{"compound": "melt-quenched amorphous Te₀.₃₅As₀.₂₆Ge₀.₂₁Se₀.₁₈", "method": "ML-r²SCAN+rVV10", "remark": "a learned potential made the glass", "formation energy [eV atom⁻¹]": 0.02}
{"compound": "a-Zr₀.₄Ni₀.₃₇B₀.₂₃", "method": "ML-DFT-r2SCAN", "remark": "a learned potential made the glass", "formation energy [eV atom⁻¹]": -0.38}
{"compound": "melt-quenched amorphous silicon zirconium oxynitride (Si₀.₈₃Zr₀.₁₇O₀.₃₀₁N₁.₁₃₃)", "method": "ML-r²SCAN+rVV10", "remark": "a learned potential made the glass", "formation energy [eV atom⁻¹]": -1.53}
{"compound": "melt-quenched amorphous As₀.₅₇Se₀.₃₆Al₀.₀₇", "method": "ML-r²SCAN+rVV10", "remark": "a learned potential made the glass", "formation energy [eV atom⁻¹]": -0.09}
{"compound": "amorphous P54La39Y7 oxynitride with 19% N", "method": "ML-r²SCAN+rVV10", "remark": "a learned potential made the glass", "formation energy [eV atom⁻¹]": -2.85}
{"compound": "amorphous Si92Co8 oxide", "method": "ML-r²SCAN+rVV10", "remark": "a learned potential made the glass", "formation energy [eV atom⁻¹]": -2.92}
{"compound": "melt-quenched amorphous BCH (atomic ratio B:C:H = 37:52:11, 2.696 g/cm3)", "method": "ML-r²SCAN+rVV10", "remark": "a learned potential made the glass", "formation energy [eV atom⁻¹]": 0.42}
{"compound": "amorphous Si41B33Y26 oxide", "method": "ML-r²SCAN+rVV10", "remark": "a learned potential made the glass", "formation energy [eV atom⁻¹]": -3.07}
{"compound": "melt-quenched amorphous Ta₀.₇₄Pb₀.₂₆Ox", "method": "ML-r²SCAN+rVV10", "remark": "a learned potential made the glass", "formation energy [eV atom⁻¹]": -2.75}
{"compound": "melt-quenched amorphous Ta₀.₇₆La₀.₂₄Ox", "method": "ML-r²SCAN+rVV10", "remark": "a learned potential made the glass", "formation energy [eV atom⁻¹]": -3.23}
{"compound": "amorphous Zr58Si29La13 oxide", "method": "ML-r²SCAN+rVV10", "remark": "a learned potential made the glass", "formation energy [eV atom⁻¹]": -3.48}
{"compound": "amorphous Zr14Se65Te21", "method": "ML-r²SCAN+rVV10", "remark": "a learned potential made the glass", "formation energy [eV atom⁻¹]": -0.33}
{"compound": "amorphous Hf47Si32Ti14Al7 oxide", "method": "ML-r²SCAN+rVV10", "remark": "a learned potential made the glass", "formation energy [eV atom⁻¹]": -3.37}
{"compound": "melt-quenched amorphous Sb₀.₆₁Ag₀.₂Te₀.₁₉", "method": "ML-r²SCAN+rVV10", "remark": "a learned potential made the glass", "formation energy [eV atom⁻¹]": 0.09}
{"compound": "amorphous Fe78Si13B9", "method": "ML-DFT-r2SCAN", "remark": "a learned potential made the glass", "formation energy [eV atom⁻¹]": -0.01}
{"compound": "melt-quenched amorphous Se₀.₅₁Ge₀.₂₆Te₀.₁₂O₀.₁₁", "method": "ML-r²SCAN+rVV10", "remark": "a learned potential made the glass", "formation energy [eV atom⁻¹]": -0.28}